Estimates for ideal, clean interfaces

VIr₃ (100)/Zr₂Ni (110) interface
functional: estimated r2SCAN+rVV10
W_sep: 5.5 J/m^2